Machine-learning estimates, not calculations

Task: estimate the ML-HSE06 result for the N interstitial next to Fe on the Al sublattice in sapphire (Al2O3).
Answer: pair binding energy (Fe_Al(0) + N_i(+1) → Fe_Al–N_i(+1)) 0.58 eV